Estimated by a model fitted to DFT

## scandium antimonide (100) [Fm-3m] deposited on TaRu(101) [P4/mmm]
ML-r²SCAN+rVV10 results
work of separation W_sep: 2.43 J/m^2

## lithium(110) on top of Hf-terminated hafnium diboride (0001)
ML-r²SCAN+rVV10 results
remark: this method has passed no lab check, and failed one on pairs that react
work of separation W_sep: 2.17 J/m^2